1. hexagonal InN (11-20)/trigonal PtS₂ (0001): ML-r2SCAN+rVV10 (remark: this method failed a lab check) work of separation (WoS) 0.55 J/m^2
2. cubic SrTiO₃ (100)/orthorhombic SrCaGe (100): ML-r2SCAN+rVV10 (remark: this method failed a lab check) work of separation (WoS) 1.91 J/m^2
3. monoclinic TiO (001)/orthorhombic CuSe₂ (001): ML-r2SCAN+rVV10 (remark: this method failed a lab check) work of separation (WoS) 3.02 J/m^2
4. rhombohedral InSe (0001)/tetragonal CuGaSe₂ (101): ML-r2SCAN+rVV10 (remark: this method failed a lab check) work of separation (WoS) 0.19 J/m^2
5. SiC (110) (F-43m)/rhombohedral CaGa₂As₂ (10-14): ML-r2SCAN+rVV10 (remark: this method failed a lab check) work of separation (WoS) 1.57 J/m^2
6. hexagonal Na₃As (0001)/hexagonal BeO (11-20): ML-r2SCAN+rVV10 (remark: this method failed a lab check) work of separation (WoS) 0.34 J/m^2
7. Pnma GdAlO3(100) on P-4m2 AlInAs2(100) [zincblende (110)], fit 2: ML-r2SCAN+rVV10 (remark: this method failed a lab check) work of separation (WoS) 1.32 J/m^2
8. rhombohedral BaTiO₃ (11-20)/rhombohedral ZnSnO₃ (11-20): ML-r2SCAN+rVV10 (remark: this method failed a lab check) work of separation (WoS) 2.52 J/m^2
9. trigonal TiTe₂ (0001)/orthorhombic Ca₃SiO (001): ML-r2SCAN+rVV10 (remark: this method failed a lab check) work of separation (WoS) 1.01 J/m^2
10. hexagonal MoSe₂ (0001)/cubic ZnAl₂O₄ (110), coincidence cell 2: ML-r2SCAN+rVV10 (remark: this method failed a lab check) work of separation (WoS) 0.37 J/m^2
11. P42/mnm TaO2(100) on Ibam SiS2(010): ML-r2SCAN+rVV10 (remark: this method failed a lab check) work of separation (WoS) 0.19 J/m^2
12. cubic Cu₂O (110)/rhombohedral MgCN₂ (01-12): ML-r2SCAN+rVV10 (remark: this method failed a lab check) work of separation (WoS) 0.97 J/m^2
13. tetragonal V₃S (110)/orthorhombic GeAsSe (001): ML-r2SCAN+rVV10 (remark: this method failed a lab check) work of separation (WoS) 1.61 J/m^2
14. InSe (0001) (P-6m2)/rhombohedral RhF₃ (0001): ML-r2SCAN+rVV10 (remark: this method failed a lab check) work of separation (WoS) 0.86 J/m^2
15. hexagonal MoP (10-10)/tetragonal HfH₂ (101): ML-r2SCAN+rVV10 (remark: this method failed a lab check) work of separation (WoS) 2.76 J/m^2
16. orthorhombic NiSi (011)/trigonal MgO₂H₂ (0001): ML-r2SCAN+rVV10 (remark: this method failed a lab check) work of separation (WoS) 0.39 J/m^2
17. Fm-3m TiN(100) on I-42m Cu2CdGeTe4(001): ML-r2SCAN+rVV10 (remark: this method failed a lab check) work of separation (WoS) 0.83 J/m^2
18. hexagonal Ni₃N (0001)/cubic Ni (100): ML-r2SCAN+rVV10 (remark: this method failed a lab check) work of separation (WoS) 5.05 J/m^2
19. tetragonal Sr₄As₂O (001)/orthorhombic Bi₂SiO₅ (100): ML-r2SCAN+rVV10 (remark: this method failed a lab check) work of separation (WoS) 1.44 J/m^2
20. hexagonal Co (0001)/cubic ZrN (100): ML-r2SCAN+rVV10 (remark: this method failed a lab check) work of separation (WoS) 2.71 J/m^2
21. tetragonal Si₃Ge (112) [diamond structure (110)]/tetragonal ZnGeAs₂ (110): ML-r2SCAN+rVV10 (remark: this method failed a lab check) work of separation (WoS) 2.42 J/m^2
22. hexagonal Ti (0001)/rhombohedral Ca₂AsI (0001): ML-r2SCAN+rVV10 (remark: this method failed a lab check) work of separation (WoS) 0.91 J/m^2
23. tetragonal WSi₂ (001)/cubic PbS (100): ML-r2SCAN+rVV10 (remark: this method failed a lab check) work of separation (WoS) 1.22 J/m^2
24. orthorhombic BaTiO₃ (010)/cubic Cu₃TaS₄ (110): ML-r2SCAN+rVV10 (remark: this method failed a lab check) work of separation (WoS) 1.00 J/m^2
25. cubic ScRh₃ (110)/tetragonal SnO₂ (100): ML-r2SCAN+rVV10 (remark: this method failed a lab check) work of separation (WoS) 2.59 J/m^2
26. cubic ZnTe (111)A/hexagonal CdS (0001)B, coincidence cell 2: ML-r2SCAN+rVV10 (remark: this method failed a lab check) work of separation (WoS) 1.44 J/m^2
27. monoclinic LaNbO₄ (110)/InSe (0001) (P6₃/mmc): ML-r2SCAN+rVV10 (remark: this method failed a lab check) work of separation (WoS) 0.35 J/m^2
28. hexagonal TaS₂ (0001)/tetragonal MoSi₂ (110): ML-r2SCAN+rVV10 (remark: this method failed a lab check) work of separation (WoS) 1.30 J/m^2
29. hexagonal TaB₂ (10-11)/tetragonal RuO₂ (110), coincidence cell 2: ML-r2SCAN+rVV10 (remark: this method failed a lab check) work of separation (WoS) 2.61 J/m^2
30. orthorhombic TiB (101)/monoclinic V₂O₅ (001): ML-r2SCAN+rVV10 (remark: this method failed a lab check) work of separation (WoS) 4.68 J/m^2
31. orthorhombic SnS (100)/cubic CsH (100), coincidence cell 3: ML-r2SCAN+rVV10 (remark: this method failed a lab check) work of separation (WoS) 0.28 J/m^2
32. cubic LaMg (100)/tetragonal CaCrO₄ (110): ML-r2SCAN+rVV10 (remark: this method failed a lab check) work of separation (WoS) 3.49 J/m^2